Machine-learning estimates for materials that may not exist (not calculations):

[ML-r²SCAN, without spin-orbit coupling, over all directions] CdZn3O4 in P3m1: electron effective mass = 0.161 electron masses
[ML-DFT (r2SCAN)] cubic Au in Fm-3m, no. 225, Si in dilute solid solution: heat of solution from its element = 0.98 eV
[ML-HSE06 + spin-orbit coupling] Si0.375Ge0.53125Sn0.09375/Si1−xGex (x = 0.875) heterostructure on Al0.375Ga0.625As(001) (remark: this method failed a lab check): hole barrier from the first layer into the second = -0.04 eV
[ML-DFT-PBEsol] trigonal intermetallic Ta9InSn2 in P-3c1, no. 165, (10-12)-oriented surface: work function = 4.09 eV
[ML-hybrid DFT (HSE06)] monoclinic SrAu2(SO4)4 in C2/m, no. 12, (10-1)-oriented surface, from the bulk band edges: ionization energy = 9.48 eV
[ML-r²SCAN+rVV10] Fm-3m Ir(100) on P63/mmc NiSb(10-10), fit 4 (remark: this method failed a lab check): work of separation = 3.11 J/m²
[an ML model of the study of a defect (r²SCAN, against HSE06's band edges)] tetragonal hafnium zirconium oxide Hf2ZrO6 in I4/m, no. 87, point defect Ni_{Hf} (remark: further charges may be stable): defect's formation energy in mid-gap, under the growth that favours it = 1.26 eV
[ML-r²SCAN+rVV10] F-43m gallium arsenide (100) grown on R-3m Bi4Se3 (0001) (remark: this method failed a lab check): work of separation = 0.50 J/m²
[ML-r²SCAN+rVV10] Si0.59Y0.29La0.12O0.897N0.598 glass (remark: a learned potential made the glass): density = 4.12 g/cm³
[ML-r²SCAN+rVV10] Sr3Mg2W5O20 in Imm2: formation energy = -2.76 eV per atom
[ML-DFT (r2SCAN)] tetragonal Ni5GePd16Pt18 in P4/mmm, no. 123: formation energy = -0.09 eV per atom
[ML-DFT (r2SCAN)] tetragonal CsHTe in I4/m, no. 87: electronic permittivity by r2SCAN = 3.95
[ML-hybrid DFT (HSE06)] tetragonal ordered K0.125Na0.875MnZnInTe4 in I-4, no. 82: predicted band gap = 1.89 eV
[ML-r²SCAN+rVV10] orthorhombic aluminum copper molybdenum nitride AlCuMoN3 in Ibca, no. 73: bulk modulus = 261 GPa
[ML-r²SCAN, quasi-harmonic to first order] Ho2Ge6Bi2Te4Pd17 in R-3: mean linear thermal expansion at 300 K by r2SCAN = 13.2 10⁻⁶/K
[ML-DFT (r2SCAN)] amorphous Ge36Al25Zn23Si16 oxide (remark: a learned potential made the glass): static dielectric constant = 8.0